Approximate values: calculated results with some random noise added.

This section concerns a defect pair of a substitutional Sc impurity at the Zr site and a substitutional Ti impurity at the Zr site in monoclinic zirconium oxide, whose lowest calculated energy vs. the NN pair (charge -1, separation 4.56 Å) in approximate DFT (r2SCAN) is about -0.1 eV.
For the lowest calculated energy vs. the NN pair (charge 0, separation 4.68 Å) for a defect pair of a substitutional Al impurity at the Zn site and a substitutional Li impurity at the Zn site in indium gallium zinc oxide (P2/m, long-range-ordered alloy), the approximate DFT (r2SCAN) value is about -0.07 eV.
The lowest calculated energy vs. the NN pair (charge -2, separation 2.99 Å) obtained with approximate DFT (r2SCAN) for a defect pair of a substitutional O impurity at the N site and a vacancy on the B sublattice in c-boron nitride is about 2.17 eV.
In the approximate DFT (r2SCAN) description of a defect pair of a substitutional P impurity at the Si site and a substitutional P impurity at the Si site in beta-trisilicon tetranitride, the lowest calculated energy vs. the NN pair (charge +2, separation 3.89 Å) is -0.2 eV.
We consider a defect pair of a substitutional Be impurity at the Si site and a substitutional N impurity at the C site in 4H-carborundum, for which the approximate DFT (r2SCAN) lowest calculated energy vs. the NN pair (charge -1, separation 3.62 Å) is 0.81 eV.
This section concerns a defect pair of a substitutional F impurity at the O site and a substitutional F impurity at the O site in hafnium orthosilicate (I41/amd), whose lowest calculated energy vs. the NN pair (charge +2, separation 4.19 Å) in approximate DFT (r2SCAN) is about 0.0 eV.
When a defect pair of a substitutional Mg impurity at the Ga site and a vacancy on the N sublattice in alpha-gallium(III) nitride is treated with approximate DFT (r2SCAN), the lowest calculated energy vs. the NN pair (charge +2, separation 3.74 Å) is 0.41 eV.
Entry for a defect pair of a substitutional In impurity at the Hf site and a substitutional La impurity at the Hf site in monoclinic hafnium dioxide: approximate DFT (r2SCAN) lowest calculated energy vs. the NN pair (charge -2, separation 4.54 Å) = about 0.0 eV.
